Predictions of a model fitted to DFT (not first-principles results):

Q: What does ML-r²SCAN with HSE06 band edges give for As vacancy in MgAl2As2 (space group R-3m) (remark: further charges may be stable)?
A: The acceptor ionization energy (0/-) is 0.31 eV.

Task: estimate the ML-r2SCAN meta-GGA result for CsAsF4 (cesium tetrafluoroarsenite) (space group P21, #4).
Answer: hole mass 14.3 mₑ

Q: What does ML-r2SCAN meta-GGA give for Sn in dilute solid solution in bcc elemental tantalum?
A: The solution enthalpy referenced to the pure solute element is -0.36 eV.

Q: What does ML-r2SCAN meta-GGA give for Ni3Sb2Te2 (space group C2/m, #12)?
A: The heat of formation is -0.18 eV/atom.

Q: What does an ML model of the study of adsorption in HSE06+D4 (starting from r²SCAN's structures) give for the (012) surface of Th2VB4PRu5 (space group Pmmm, #47)?
A: The O adsorption energy (HSE06+D4) is -2.30 eV.

Q: What does ML-r²SCAN with hybrid band edges give for the 4H-SiC–amorphous Tm0.8Mg0.2O1.4 interface (remark: a learned potential made the glass; this method failed a lab check; 4f levels left out)?
A: The conduction band offset Ec(insulator) − Ec(semiconductor) is 0.03 eV.

Task: estimate the ML-r²SCAN+rVV10 result for Ca3La2Zn6 (space group R-3m).
Answer: modulus of rigidity (G) 18.5 GPa

Task: estimate the ML-r2SCAN meta-GGA result for VBa2RbO5 (space group P212121, #19).
Answer: heat of formation -2.81 eV/atom

Task: estimate the ML-PBE0 result for Al4TiO8 (space group I212121).
Answer: electronic dielectric constant 3.34

Q: What does ML-r2SCAN meta-GGA give for a-Ge0.54Te0.26Se0.14Si0.06 (remark: a learned potential made the glass)?
A: The static relative permittivity εr is 22.9.

Q: What does ML-r2SCAN meta-GGA give for HfVP (space group Pnma, #62)?
A: The ħω_p is 2.81 eV.

Q: What does ML-r2SCAN meta-GGA give for V4Si23 (space group P63/mmc) (remark: without LO-TO splitting)?
A: The top zone-centre optical mode is 505 cm^-1.

Task: estimate the ML-r2SCAN meta-GGA result for a-Y0.53Ga0.31Ti0.16Ox (remark: a learned potential made the glass).
Answer: static relative permittivity εr 17.8

Q: What does ML-r²SCAN+U give for GaCuCsH6 (space group C2/c, #15)?
A: The heat of formation is -0.11 eV/atom.

Task: estimate the ML-r2SCAN meta-GGA result for Al5Mg12Ca2 (space group R-3m, #166).
Answer: modulus of rigidity (G) 28.3 GPa

Q: What does ML-r²SCAN+U give for Fe2TaPO8 (space group Pm, #6)?
A: The predicted band gap is 2.32 eV.

Q: What does ML-r²SCAN+rVV10 give for ErMg(110) [Pm-3m] deposited on Ga2O3(0001) [R-3c] (remark: this method failed a lab check)?
A: The work of interfacial separation is 3.14 J/m2.

Task: estimate the ML-HSE06 hybrid DFT result for Gd3SbO4S3 (space group Pna21, #33).
Answer: predicted band gap 3.06 eV

Q: What does ML-r²SCAN with HSE06 band edges give for hydrogen in an interstitial position (H_i) in UTm6O12 (space group R-3, #148) (at the defect's most favorable μ limit) (remark: further charges may be stable)?
A: The formation energy with the Fermi level at midgap is 0.03 eV.

Q: What does ML-r2SCAN meta-GGA give for Y4GeS4 (space group C2/m, #12)?
A: The ħω_p is 0.97 eV.

Q: What does ML-r2SCAN meta-GGA give for the PtCoO2/ZnS(001) interface?
A: The interface energy E_int is -0.98 J/m2.

Q: What does ML-r²SCAN+rVV10 give for amorphous boron zinc titanium oxynitride (B0.55Zn0.26Ti0.19O1.065N0.266) (remark: a learned potential made the glass)?
A: The energy of formation ΔEf is -2.14 eV/atom.

Q: What does ML-r2SCAN meta-GGA give for Sr2Ga3In4Sc (space group P-4m2)?
A: The ħω_p is 3.35 eV.

Task: estimate the ML-r2SCAN meta-GGA result for amorphous Pt58Sc42 oxynitride with 18% N (remark: a learned potential made the glass).
Answer: predicted band gap (tail states included) 2.38 eV